These calculated values have been blurred a little, so none is exact

monoclinic HfO₂ (#14), pair made of a substitutional sulfur impurity at the oxygen site and an interstitial lithium atom by approximate HSE06 (remark: S_O–Li_i(+5) may not be converged; a level of S_O–Li_i may be missing) => binding energy ((S_O-Liᵢ)⁺⁵ formed from S_O⁺⁴ + Liᵢ⁺¹, positive = bound) -0.33 eV
monoclinic ordered Hf₀.₅Zr₀.₅O₂ (#7), pair made of a substitutional nitrogen impurity at the oxygen site and a substitutional tantalum impurity at the hafnium site, alloy with ordered site occupancy by approximate HSE06 => binding energy (Fermi level in the middle of the gap, positive = bound) 0.5 eV